According to an ML model of a dielectric-dependent hybrid with spin–orbit coupling, a β-(Al0.375Ga0.625)2O3/β-Al0.75In0.25GaO3 heterostructure grown on β-Al0.25Ga1.75O3(010) (remark: this method failed a lab check) has a conduction-band edge of β-Al0.75In0.25GaO3 above that of β-Al0.75Ga1.25O3 of -0.28 eV.
At the ML model of a dielectric-dependent hybrid with spin–orbit coupling level, a β-AlGaO3/β-Al0.75In0.25GaO3 heterostructure grown on β-Al0.75Ga1.25O3(001) (remark: this method failed a lab check) shows a conduction-band edge of β-Al0.75In0.25GaO3 above that of β-AlGaO3 of -0.55 eV.
According to an ML model of a dielectric-dependent hybrid with spin–orbit coupling, a β-(In0.125Ga0.875)2O3/β-Al0.75In0.5Ga0.75O3 heterostructure grown on β-AlIn0.25Ga0.75O3(001) (remark: this method failed a lab check) has a conduction-band edge of β-Al0.75In0.5Ga0.75O3 above that of β-In0.25Ga1.75O3 of 0.20 eV.
At the ML model of a dielectric-dependent hybrid with spin–orbit coupling level, a KTa0.75Nb0.25O3/BaSn0.5Ge0.5O3 heterostructure grown on CaZr0.75Hf0.25O3(001) (remark: this method failed a lab check) shows a conduction-band edge of BaSn0.5Ge0.5O3 above that of KTa0.75Nb0.25O3 of -1.44 eV.
According to an ML model of a dielectric-dependent hybrid with spin–orbit coupling, a SrZrO3/Ba0.5Sr0.5ZrO3 heterostructure grown on Ba0.5Sr0.5ZrO3(001) (remark: this method failed a lab check) has a conduction-band edge of Ba0.5Sr0.5ZrO3 above that of SrZrO3 of -0.30 eV.
According to an ML model of a dielectric-dependent hybrid with spin–orbit coupling, a CaHfO3/Sr0.5Ca0.5Hf0.75Sn0.25O3 heterostructure grown on KTaO3(001) (remark: this method failed a lab check) has a conduction-band edge of Sr0.5Ca0.5Hf0.75Sn0.25O3 above that of CaHfO3 of -0.08 eV.
According to an ML model of a dielectric-dependent hybrid with spin–orbit coupling, a LaAl0.5In0.5O3/Sr0.5Ca0.5Zr0.5Hf0.5O3 heterostructure grown on YScO3(001) (remark: this method failed a lab check) has a conduction-band edge of Sr0.5Ca0.5Zr0.5Hf0.5O3 above that of LaAl0.5In0.5O3 of -0.56 eV.
According to an ML model of a dielectric-dependent hybrid with spin–orbit coupling, Na0.5Ag0.5TaO3/CaSnO3 on KTaO3(001) (remark: this method failed a lab check) has a conduction-band edge of CaSnO3 above that of Na0.5Ag0.5TaO3 of 0.21 eV.